A fitted model's guesses for materials that may not exist (not calculations):

ML-r2SCAN run on amorphous SiO₂–HfO₂ dielectric stack incorporating a layer of Dy–Te–O with cation fractions of 75% Dy and 25% Te (remark: a learned potential made the glass; this method failed a lab check; the HfO2 is largely crystalline) finished: ΔV_th = -0.418 V
ML-r2SCAN run on amorphous SiO₂–HfO₂ dielectric stack incorporating a layer of Yb–Ga–O with cation fractions of 75% Yb and 25% Ga (remark: a learned potential made the glass; this method failed a lab check; the HfO2 is largely crystalline) finished: ΔV_th = -0.182 V
ML-r2SCAN run on amorphous SiO₂–HfO₂ dielectric stack incorporating a layer of Ca–Ti–O with cation fractions of 50% Ca and 50% Ti (remark: a learned potential made the glass; this method failed a lab check; the HfO2 is largely crystalline) finished: ΔV_th = -0.442 V
ML-r2SCAN run on amorphous SiO₂/HfO₂ with a dipole layer of Ac oxide (3.6×10¹⁴ cations/cm²) (remark: a learned potential made the glass; this method failed a lab check; the HfO2 is largely crystalline) finished: ΔV_th = -0.599 V
ML-r2SCAN run on amorphous SiO₂–HfO₂ dielectric stack incorporating a layer of Sm–Te–O with cation fractions of 75% Sm and 25% Te (remark: a learned potential made the glass; this method failed a lab check; the HfO2 is largely crystalline) finished: ΔV_th = -0.492 V
ML-r2SCAN run on amorphous SiO₂–HfO₂ dielectric stack incorporating a layer of B–Th–O with cation fractions of 75% B and 25% Th (remark: a learned potential made the glass; this method failed a lab check; the HfO2 is largely crystalline) finished: ΔV_th = -0.261 V
ML-r2SCAN run on amorphous SiO₂–HfO₂ dielectric stack incorporating a layer of Al–Lu–O with cation fractions of 75% Al and 25% Lu (remark: a learned potential made the glass; this method failed a lab check; the HfO2 is largely crystalline) finished: ΔV_th = 0.025 V
ML-r2SCAN run on amorphous SiO2/HfO2 with an oxide layer of 50% Ce and 50% Ta (remark: a learned potential made the glass; this method failed a lab check; the HfO2 is largely crystalline) finished: ΔV_th = -0.438 V
ML-r2SCAN run on amorphous SiO2/HfO2 with an oxide layer of 75% Ac and 25% Ce (remark: a learned potential made the glass; this method failed a lab check; the HfO2 is largely crystalline) finished: ΔV_th = -0.563 V
ML-r2SCAN run on amorphous SiO₂–HfO₂ dielectric stack incorporating a layer of Cs–Ba–O with cation fractions of 75% Cs and 25% Ba (remark: a learned potential made the glass; this method failed a lab check; the HfO2 is largely crystalline) finished: ΔV_th = -2.076 V
ML-r2SCAN run on amorphous SiO₂–HfO₂ dielectric stack incorporating a layer of Mo–Pm–O with cation fractions of 75% Mo and 25% Pm (remark: a learned potential made the glass; this method failed a lab check; the HfO2 is largely crystalline) finished: ΔV_th = -0.324 V
ML-r2SCAN run on amorphous SiO₂–HfO₂ dielectric stack incorporating a layer of Be–Y–O with cation fractions of 50% Be and 50% Y (remark: a learned potential made the glass; this method failed a lab check; the HfO2 is largely crystalline) finished: ΔV_th = -0.192 V
ML-r2SCAN run on a-SiO₂/(Pa,P)O_x/a-HfO₂ (interlayer with Pa:P = 50:50 and 3.6×10¹⁴ cations cm⁻²) (remark: a learned potential made the glass; this method failed a lab check; the HfO2 is largely crystalline) finished: ΔV_th = -0.430 V
ML-r2SCAN run on amorphous SiO₂–HfO₂ dielectric stack incorporating a layer of La–Ce–O with cation fractions of 75% La and 25% Ce (remark: a learned potential made the glass; this method failed a lab check; the HfO2 is largely crystalline) finished: ΔV_th = -0.578 V
ML-r2SCAN run on amorphous SiO2/HfO2 with an oxide layer of 75% Gd and 25% Pb (remark: a learned potential made the glass; this method failed a lab check; the HfO2 is largely crystalline) finished: ΔV_th = -0.594 V
ML-r2SCAN run on amorphous SiO₂–HfO₂ dielectric stack incorporating a layer of Ge–Zr–O with cation fractions of 50% Ge and 50% Zr (remark: a learned potential made the glass; this method failed a lab check; the HfO2 is largely crystalline) finished: ΔV_th = -0.083 V
ML-r2SCAN run on amorphous SiO₂–HfO₂ dielectric stack incorporating a layer of Al–V–O with cation fractions of 50% Al and 50% V (remark: a learned potential made the glass; this method failed a lab check; the HfO2 is largely crystalline) finished: ΔV_th = 0.029 V
ML-r2SCAN run on a-SiO₂/(Nb,Tm)O_x/a-HfO₂ (interlayer with Nb:Tm = 50:50 and 10.9×10¹⁴ cations cm⁻²) (remark: a learned potential made the glass; this method failed a lab check; the HfO2 is largely crystalline) finished: ΔV_th = -0.078 V
ML-r2SCAN run on amorphous SiO₂–HfO₂ dielectric stack incorporating a layer of Ta–Ce–O with cation fractions of 75% Ta and 25% Ce (remark: a learned potential made the glass; this method failed a lab check; the HfO2 is largely crystalline) finished: ΔV_th = -0.384 V
ML-r2SCAN run on amorphous SiO₂–HfO₂ dielectric stack incorporating a layer of Ca–Gd–O with cation fractions of 75% Ca and 25% Gd (remark: a learned potential made the glass; this method failed a lab check; the HfO2 is largely crystalline) finished: ΔV_th = -0.781 V
ML-r2SCAN run on amorphous SiO₂–HfO₂ dielectric stack incorporating a layer of Li–Cs–O with cation fractions of 75% Li and 25% Cs (remark: a learned potential made the glass; this method failed a lab check; the HfO2 is largely crystalline) finished: ΔV_th = -1.398 V
ML-r2SCAN run on amorphous SiO₂–HfO₂ dielectric stack incorporating a layer of In–Sr–O with cation fractions of 75% In and 25% Sr (remark: a learned potential made the glass; this method failed a lab check; the HfO2 is largely crystalline) finished: ΔV_th = -0.513 V
ML-r2SCAN run on amorphous SiO2/HfO2 with an oxide layer of 50% La and 50% U, at 10.9×10¹⁴ cations/cm² (remark: a learned potential made the glass; this method failed a lab check; the HfO2 is largely crystalline) finished: ΔV_th = -0.327 V
ML-r2SCAN run on amorphous SiO₂–HfO₂ dielectric stack incorporating a layer of La–Ta–O with cation fractions of 75% La and 25% Ta (remark: a learned potential made the glass; this method failed a lab check; the HfO2 is largely crystalline) finished: ΔV_th = -0.501 V
ML-r2SCAN run on amorphous SiO₂–HfO₂ dielectric stack incorporating a layer of Nb–Sc–O with cation fractions of 75% Nb and 25% Sc (remark: a learned potential made the glass; this method failed a lab check; the HfO2 is largely crystalline) finished: ΔV_th = -0.144 V
ML-r2SCAN run on amorphous SiO₂–HfO₂ dielectric stack incorporating a layer of Ti–Yb–O with cation fractions of 50% Ti and 50% Yb (remark: a learned potential made the glass; this method failed a lab check; the HfO2 is largely crystalline) finished: ΔV_th = -0.084 V
ML-r2SCAN run on amorphous SiO₂–HfO₂ dielectric stack incorporating a layer of Al–Sn–O with cation fractions of 50% Al and 50% Sn (remark: a learned potential made the glass; this method failed a lab check; the HfO2 is largely crystalline) finished: ΔV_th = 0.047 V
ML-r2SCAN run on amorphous SiO₂–HfO₂ dielectric stack incorporating a layer of Ba–In–O with cation fractions of 75% Ba and 25% In (remark: a learned potential made the glass; this method failed a lab check; the HfO2 is largely crystalline) finished: ΔV_th = -1.149 V
ML-r2SCAN run on amorphous SiO₂–HfO₂ dielectric stack incorporating a layer of Li–P–O with cation fractions of 75% Li and 25% P (remark: a learned potential made the glass; this method failed a lab check; the HfO2 is largely crystalline) finished: ΔV_th = -0.783 V
ML-r2SCAN run on amorphous SiO₂–HfO₂ dielectric stack incorporating a layer of B–Lu–O with cation fractions of 75% B and 25% Lu (remark: a learned potential made the glass; this method failed a lab check; the HfO2 is largely crystalline) finished: ΔV_th = -0.185 V
ML-r2SCAN run on amorphous SiO₂–HfO₂ dielectric stack incorporating a layer of Nd–Nb–O with cation fractions of 50% Nd and 50% Nb (remark: a learned potential made the glass; this method failed a lab check; the HfO2 is largely crystalline) finished: ΔV_th = -0.311 V
ML-r2SCAN run on amorphous SiO₂–HfO₂ dielectric stack incorporating a layer of In–Sn–O with cation fractions of 75% In and 25% Sn (remark: a learned potential made the glass; this method failed a lab check; the HfO2 is largely crystalline) finished: ΔV_th = -0.126 V